Estimates from a network trained on simulations for known or invented materials.

1. In<sub>0.375</sub>Al<sub>0.3125</sub>Ga<sub>0.3125</sub>Sb–In<sub>0.6875</sub>Ga<sub>0.3125</sub>Sb heterointerface, strained to In<sub>0.5</sub>Ga<sub>0.5</sub>Sb (001): ML-HSE06 + spin-orbit coupling (remark: this method failed a lab check) hole barrier from the first layer into the second layer -0.16 eV
2. ZnS0.75Te0.25/GaAs0.5625Sb0.4375 on InP(001): ML-HSE06 + spin-orbit coupling (remark: this method failed a lab check) hole barrier from the first layer into the second layer -0.88 eV
3. Zn<sub>0.4375</sub>Cd<sub>0.5625</sub>Se–Hg<sub>0.1875</sub>Cd<sub>0.5</sub>Mg<sub>0.3125</sub>S heterointerface, strained to Zn<sub>0.6875</sub>Cd<sub>0.3125</sub>S (001): ML-HSE06 + spin-orbit coupling (remark: this method failed a lab check) hole barrier from the first layer into the second layer 0.79 eV
4. In0.25Al0.75As/Al0.5625Ga0.4375As0.375Sb0.625 on GaAs(001): ML-HSE06 + spin-orbit coupling (remark: this method failed a lab check) hole barrier from the first layer into the second layer -0.91 eV
5. In<sub>0.1875</sub>Al<sub>0.125</sub>Ga<sub>0.6875</sub>As<sub>0.5</sub>P<sub>0.5</sub>–In<sub>0.75</sub>Al<sub>0.25</sub>As heterointerface, strained to In<sub>0.25</sub>Ga<sub>0.75</sub>As (001): ML-HSE06 + spin-orbit coupling (remark: this method failed a lab check) hole barrier from the first layer into the second layer -0.21 eV
6. In<sub>0.4375</sub>Ga<sub>0.5625</sub>As<sub>0.375</sub>Sb<sub>0.625</sub>–In<sub>0.8125</sub>Ga<sub>0.1875</sub>As<sub>0.0625</sub>P<sub>0.9375</sub> heterointerface, strained to InP (110): ML-HSE06 + spin-orbit coupling (remark: this method failed a lab check) hole barrier from the first layer into the second layer 1.08 eV
7. In<sub>0.3125</sub>Al<sub>0.3125</sub>Ga<sub>0.375</sub>P–Al<sub>0.8125</sub>Ga<sub>0.1875</sub>As heterointerface, strained to GaAs (001): ML-HSE06 + spin-orbit coupling (remark: this method failed a lab check) hole barrier from the first layer into the second layer -0.15 eV
8. AlAs<sub>0.3125</sub>Sb<sub>0.6875</sub>–In<sub>0.875</sub>Al<sub>0.125</sub>As<sub>0.375</sub>P<sub>0.625</sub> heterointerface, strained to GaSb (001): ML-HSE06 + spin-orbit coupling (remark: this method failed a lab check) hole barrier from the first layer into the second layer 0.25 eV
9. In<sub>0.5625</sub>Ga<sub>0.4375</sub>As–AlAs<sub>0.9375</sub>Sb<sub>0.0625</sub> heterointerface, strained to In<sub>0.125</sub>Al<sub>0.875</sub>As (110): ML-HSE06 + spin-orbit coupling (remark: this method failed a lab check) hole barrier from the first layer into the second layer 0.61 eV
10. GaAs<sub>0.5</sub>Sb<sub>0.5</sub>–Al<sub>0.625</sub>Ga<sub>0.375</sub>As<sub>0.25</sub>Sb<sub>0.75</sub> heterointerface, strained to GaP (110): ML-HSE06 + spin-orbit coupling (remark: this method failed a lab check) hole barrier from the first layer into the second layer 0.00 eV
11. In<sub>0.6875</sub>Al<sub>0.1875</sub>Ga<sub>0.125</sub>P–AlAs heterointerface, strained to GaAs (001): ML-HSE06 + spin-orbit coupling (remark: this method failed a lab check) hole barrier from the first layer into the second layer 0.03 eV
12. In<sub>0.1875</sub>Al<sub>0.8125</sub>As<sub>0.6875</sub>P<sub>0.3125</sub>–InAs heterointerface, strained to GaAs (001): ML-HSE06 + spin-orbit coupling (remark: this method failed a lab check) hole barrier from the first layer into the second layer -0.86 eV
13. Al<sub>0.875</sub>Ga<sub>0.125</sub>Sb–In<sub>0.5625</sub>Ga<sub>0.4375</sub>As<sub>0.5625</sub>P<sub>0.4375</sub> heterointerface, strained to GaSb (001): ML-HSE06 + spin-orbit coupling (remark: this method failed a lab check) hole barrier from the first layer into the second layer 0.17 eV
14. Cd<sub>0.375</sub>Mg<sub>0.625</sub>Te–InSb heterointerface, strained to InP (001): ML-HSE06 + spin-orbit coupling (remark: this method failed a lab check) hole barrier from the first layer into the second layer -1.33 eV
15. GaAs<sub>0.0625</sub>P<sub>0.9375</sub>–In<sub>0.3125</sub>Al<sub>0.6875</sub>P heterointerface, strained to Al<sub>0.25</sub>Ga<sub>0.75</sub>P (110): ML-HSE06 + spin-orbit coupling (remark: this method failed a lab check) hole barrier from the first layer into the second layer 0.21 eV
16. In<sub>0.375</sub>Al<sub>0.3125</sub>Ga<sub>0.3125</sub>P–GaAs<sub>0.8125</sub>P<sub>0.1875</sub> heterointerface, strained to GaAs (001): ML-HSE06 + spin-orbit coupling (remark: this method failed a lab check) hole barrier from the first layer into the second layer -0.57 eV
17. Si<sub>0.90625</sub>Sn<sub>0.09375</sub>–Si<sub>0.25</sub>Ge<sub>0.75</sub> heterointerface, strained to Ge (110): ML-HSE06 + spin-orbit coupling (remark: this method failed a lab check) hole barrier from the first layer into the second layer -0.28 eV
18. In<sub>0.5</sub>Ga<sub>0.5</sub>Sb–GaAs heterointerface, strained to GaSb (110): ML-HSE06 + spin-orbit coupling (remark: this method failed a lab check) hole barrier from the first layer into the second layer 0.50 eV
19. InAs<sub>0.6875</sub>P<sub>0.3125</sub>–InAs<sub>0.75</sub>P<sub>0.25</sub> heterointerface, strained to GaSb (001): ML-HSE06 + spin-orbit coupling (remark: this method failed a lab check) hole barrier from the first layer into the second layer -0.01 eV
20. Cd0.1875Mg0.8125S/Hg0.0625Mg0.9375S0.625Se0.375 on GaAs(001): ML-HSE06 + spin-orbit coupling (remark: this method failed a lab check) hole barrier from the first layer into the second layer -0.44 eV
21. InAs0.9375Sb0.0625/AlAs0.6875Sb0.3125 on InP(110): ML-HSE06 + spin-orbit coupling (remark: this method failed a lab check) hole barrier from the first layer into the second layer 0.40 eV
22. In<sub>0.3125</sub>Ga<sub>0.6875</sub>P–InP heterointerface, strained to GaP<sub>0.6875</sub>Sb<sub>0.3125</sub> (001): ML-HSE06 + spin-orbit coupling (remark: this method failed a lab check) hole barrier from the first layer into the second layer -0.12 eV
23. In<sub>0.3125</sub>Ga<sub>0.6875</sub>As<sub>0.8125</sub>Sb<sub>0.1875</sub>–In<sub>0.8125</sub>Ga<sub>0.1875</sub>P heterointerface, strained to InP (001): ML-HSE06 + spin-orbit coupling (remark: this method failed a lab check) hole barrier from the first layer into the second layer 0.58 eV
24. In<sub>0.1875</sub>Ga<sub>0.8125</sub>As<sub>0.9375</sub>P<sub>0.0625</sub>–Al<sub>0.5625</sub>Ga<sub>0.4375</sub>As heterointerface, strained to Ge (110): ML-HSE06 + spin-orbit coupling (remark: this method failed a lab check) hole barrier from the first layer into the second layer 0.39 eV